Estimated by a model fitted to DFT

estimated r2SCAN+rVV10 predicts that a hexagonal NbB2(10-11)/cubic LaMg(100) stack has a work of separation of 2.56 J/m².
estimated r2SCAN+rVV10 gives a cubic LaPt2(100)/tetragonal Ta2Ni(211) stack a work of separation of 3.71 J/m².
estimated r2SCAN+rVV10 predicts that a D03 LaMg3(111)/hexagonal MoTe2(0001) stack (remark: this method failed a lab check: work of separation) has a work of separation of 0.91 J/m².
estimated r2SCAN+rVV10 gives an orthorhombic NiGe(001)/L21 Co2MnGe(111) stack a work of separation of 3.74 J/m².
estimated r2SCAN+rVV10 predicts that a cubic PdCu3(100)/orthorhombic YSi(111) stack has a work of separation of 2.87 J/m².
estimated r2SCAN+rVV10 predicts that R-3m PtCoO2(0001) on Cm ScAl3N4(010) [wurtzite (11-20)] (remark: this method failed a lab check: work of separation) has a work of separation of 4 J/m².
estimated r2SCAN+rVV10 predicts that an orthorhombic Y4C5(100)/cubic Co2MnSi(110) stack has a work of separation of 2.02 J/m².
estimated r2SCAN+rVV10 gives a cubic NdB6(111)/body-centered tetragonal In(101) stack a work of separation of 1.05 J/m².
estimated r2SCAN+rVV10 predicts that Pm-3n V3Sb(110) on Pca21 HfO2(110) (remark: this method failed a lab check: work of separation) has a work of separation of 3.13 J/m².
estimated r2SCAN+rVV10 gives a tetragonal TmOI(001)/tetragonal HfO2(001) stack a work of separation of 0.24 J/m².
estimated r2SCAN+rVV10 predicts that a tetragonal Ti5Si4(101)/cubic TiN(100) stack has a work of separation of 2.43 J/m².
estimated r2SCAN+rVV10 gives a pyrite-type CuS2(100)/fcc Pd(111) stack a work of separation of 2.08 J/m².
estimated r2SCAN+rVV10 predicts that a cubic Mo3Ga(111)/tetragonal FePd(101) stack has a work of separation of 3.81 J/m².
estimated r2SCAN+rVV10 gives an α-W(110)/trigonal GeO2(10-10) stack (remark: this method failed a lab check: work of separation) a work of separation of 3.35 J/m².
estimated r2SCAN+rVV10 predicts that a C15 LuIr2(100)/cubic Ca(100) stack has a work of separation of 2.78 J/m².
estimated r2SCAN+rVV10 gives a monoclinic NbSb2(10-1)/monoclinic MoO2(10-1) stack a work of separation of 1.08 J/m².
estimated r2SCAN+rVV10 predicts that a L21 Co2MnSn(100)/hexagonal PdTe(0001) stack has a work of separation of 3.06 J/m².
estimated r2SCAN+rVV10 predicts that a triclinic HfZrO4(001) [baddeleyite (001)]/λ-LaBO3(101) stack has a work of separation of 1.53 J/m².
estimated r2SCAN+rVV10 gives an orthorhombic Co2Si(001)/hexagonal YB2(10-10) stack a work of separation of 4.81 J/m².
estimated r2SCAN+rVV10 gives I4/mmm TaNi2(001) on P4/nmm BiOCl(001) (remark: this method failed a lab check: work of separation) a work of separation of 0.72 J/m².
estimated r2SCAN+rVV10 gives a L10 NbIr(100)/cubic Laves phase HfMo2(100) stack a work of separation of 5.63 J/m².
estimated r2SCAN+rVV10 predicts that an orthorhombic MgSiN2(120)/orthorhombic InI(001) stack has a work of separation of 0.82 J/m².
estimated r2SCAN+rVV10 gives a L21 Co2FeAl(111)/rhombohedral KDyS2(0001) stack (remark: this method failed a lab check: work of separation) a work of separation of 0.72 J/m².
estimated r2SCAN+rVV10 gives a CsCl-type NdCd(111)/orthorhombic SrSi6N8(010) stack (remark: this method failed a lab check: work of separation) a work of separation of 1.96 J/m².